Estimated by a model fitted to DFT

Task: estimate the ML-predicted r²SCAN+rVV10 result for ZrAl3 (001)/RbGeI3 (100) (remark: this method failed a lab check: work of separation).
Answer: W_sep 0.81 J m⁻²

Q: What does ML-predicted r²SCAN+rVV10 give for P63/mmc Mg(0001) on R-3 Ba2BiSbO6(10-11) (remark: this method failed a lab check: work of separation)?
A: The W_sep is 1.1 J m⁻².

Task: estimate the ML-predicted r²SCAN+rVV10 result for Ca2PI (10-14)/hexagonal BN (0001).
Answer: W_sep 0.24 J m⁻²

Q: What does ML-predicted r²SCAN+rVV10 give for NdSe (100)/hexagonal C (0001)?
A: The W_sep is 0.42 J m⁻².

Task: estimate the ML-predicted r²SCAN+rVV10 result for Cmcm Pd3S(110) on Pnma BiCuS2(001) (remark: this method failed a lab check: work of separation).
Answer: W_sep 1.3 J m⁻²

Q: What does ML-predicted r²SCAN+rVV10 give for Pm-3m HoMg(100) on Ibam Ti6Ge5(010)?
A: The W_sep is 2.71 J m⁻².

Q: What does ML-predicted r²SCAN+rVV10 give for P6/mmm TaB2(10-11) on Pm-3m YZn(111)?
A: The W_sep is 2.84 J m⁻².

Task: estimate the ML-predicted r²SCAN+rVV10 result for MnGa (001)/Na3OCl (100) (remark: this method failed a lab check: work of separation).
Answer: W_sep 1.7 J m⁻²

Q: What does ML-predicted r²SCAN+rVV10 give for PdCoO2 (0001)/In2Si2O7 (010) (remark: this method failed a lab check: work of separation)?
A: The W_sep is 2.41 J m⁻².

Q: What does ML-predicted r²SCAN+rVV10 give for ThRh3 (100)/Sr3P4 (100) (remark: this method failed a lab check: work of separation)?
A: The W_sep is 4.33 J m⁻².

Task: estimate the ML-predicted r²SCAN+rVV10 result for ScPt (111)/Sc5Si3 (0001).
Answer: W_sep 3.57 J m⁻²

Task: estimate the ML-predicted r²SCAN+rVV10 result for tetragonal YSi2 (101)/BaO (100) (remark: this method failed a lab check: work of separation).
Answer: W_sep 1.37 J m⁻²